crystal	space group	method	reflectance (λ = 450 nm) [%]
La4AsSe3	I4/mmm	ML-r2SCAN+rVV10	21.1